Machine-learning estimates, not calculations

We ran estimated r2SCAN+rVV10 on the pyrochlore Bi2Ru2O7(111)/cubic MgAg(111) interface and found that its work of separation is 2.61 J/m².

When Pm-3m TlCl(110) on Fddd Sc2S3(001) is calculated with estimated r2SCAN+rVV10, the work of separation is 0.88 J/m².

We ran estimated r2SCAN+rVV10 on the cubic Fe(110)/tetragonal SnO2(110) interface (remark: this method failed a lab check: work of separation) and found that its work of separation is 2.21 J/m².

When the LaScO3(010)/Rh(001) interface is calculated with estimated r2SCAN+rVV10 (remark: this method failed a lab check: a work of adhesion's change between two substrates), the work of separation is 1.69 J/m².

We ran estimated r2SCAN+rVV10 on Pm-3m PrHg(110) on R-3 MgTiO3(01-12) (remark: this method failed a lab check: work of separation) and found that its work of separation is 1.24 J/m².

We ran estimated r2SCAN+rVV10 on Pm-3m TmAu(110) on I-42d CuBSe2(101) (remark: this method failed a lab check: work of separation) and found that its work of separation is 1.88 J/m².

When the orthorhombic Ti6Ge5(110)/body-centered tetragonal Pa(101) interface is calculated with estimated r2SCAN+rVV10, the work of separation is 3.5 J/m².

When the body-centered cubic Na(110)/hexagonal Hf(10-10) interface is calculated with estimated r2SCAN+rVV10, the work of separation is 1.2 J/m².

When Ga(010) on B2O3(01−11) (trigonal boria structure) is calculated with estimated r2SCAN+rVV10 (remark: this method failed a lab check: a work of adhesion's change between two substrates), the work of separation is 0.19 J/m².

We ran estimated r2SCAN+rVV10 on Fddd BaAu2P4(001) on Pmmm KAuO2(011) and found that its work of separation is 0.55 J/m².

When the 3C-Ag(100)/orthorhombic Ag3AsS4(010) interface is calculated with estimated r2SCAN+rVV10 (remark: this method failed a lab check: work of separation), the work of separation is 1.09 J/m².

We ran estimated r2SCAN+rVV10 on Fm-3m TaN(100) on Pm-3m TiRe(100) and found that its work of separation is 6.95 J/m².

When the CsCl-type YAg(111)/orthorhombic Ru4Si3(010) interface is calculated with estimated r2SCAN+rVV10, the work of separation is 2.79 J/m².

We ran estimated r2SCAN+rVV10 on P63/mmc Cr2AlC(10-10) on Pm-3m BaZrO3(100) (remark: this method failed a lab check: work of separation) and found that its work of separation is 1.16 J/m².

We ran estimated r2SCAN+rVV10 on P63/mmc Dy(0001) on F-43m YNiSb(110) (remark: this method failed a lab check: work of separation) and found that its work of separation is 2.29 J/m².

When the D019 Ti3Al(10-10)/monoclinic TaSb2(20-1) interface is calculated with estimated r2SCAN+rVV10, the work of separation is 2.99 J/m².